Estimated by a model fitted to DFT

Compound & Symmetry & System & Method & Pair binding energy for a Fermi level at the conduction band's bottom [eV] \\
\hline
zinc-blende CdTe & F-43m & Ge_Cd-H_i pair & surrogate HSE06 & 0.5 \\